Machine-learning estimates for possibly hypothetical materials

We ran ML-r2SCAN on LaRu6Si6 [P6/mmm, hexagonal] and found that its intraband plasma frequency is 3.56 eV.

We ran ML-r2SCAN on Sc3NiRh2In3 [P-62m, hexagonal] and found that its intraband plasma frequency is 3.58 eV.

When Ir6CoCd2 [P-62m, hexagonal] is calculated with ML-r2SCAN, the intraband plasma frequency is 3.52 eV.

We ran ML-r2SCAN on CoNi4Pt [Pmmm] and found that its intraband plasma frequency is 6.12 eV.